Learned estimates of DFT results for known or invented materials (not first-principles results).

## CdCu2SiTe2Se2 (Fmm2), zinc replacing copper (Zn_Cu)
ML-r2SCAN+rVV10 with HSE06 band edges results
remark: further charges may be stable
(+/0) donor level above the valence band: 1.2 eV

## Ba3B2S6 (C2/c), sulfur self-interstitial (S_i)
ML-HSE06 hybrid DFT results
remark: further charges may be stable
(+/0) donor level above the valence band: 0.3 eV